silicon-tellurium-selenium glass (45 at.% Si, 21 at.% Te and 34 at.% Se) by ML-r²SCAN (remark: a learned potential made the glass) -> ε_s 8.4
Al22.1La18.8O54.3N4.7 glass by ML-r²SCAN (remark: a learned potential made the glass) -> ε_s 16.9
amorphous Ca51Ba26Si23 oxynitride with 7% N by ML-r²SCAN (remark: a learned potential made the glass) -> ε_s 13.7
Al-Si-Ca-B-O glass (cation ratio Al:Si:Ca:B = 48:33:12:7) by ML-r²SCAN (remark: a learned potential made the glass) -> ε_s 6.67
amorphous Al84Mg16 oxide by ML-r²SCAN (remark: a learned potential made the glass) -> ε_s 8.6
Al-doped SnO2 glass (19 cation % Al) by ML-r²SCAN (remark: a learned potential made the glass) -> ε_s 13.8
amorphous Zn65Zr35 oxide by ML-r²SCAN (remark: a learned potential made the glass) -> ε_s 17.8
amorphous Si67P18Ti10B5 oxide by ML-r²SCAN (remark: a learned potential made the glass) -> ε_s 4.57
In-Nb-Zn-O glass (cation ratio In:Nb:Zn = 50:28:22) by ML-r²SCAN (remark: a learned potential made the glass) -> ε_s 18.9
(Si0.6Ge0.4)O2 glass by ML-r²SCAN (remark: a learned potential made the glass) -> ε_s 4.42
(La0.96Al0.04)2O3 glass by ML-r²SCAN (remark: a learned potential made the glass) -> ε_s 26.3
Zr-Ta-Al-Ti-O glass (cation ratio Zr:Ta:Al:Ti = 38:34:15:13) by ML-r²SCAN (remark: a learned potential made the glass) -> ε_s 19.6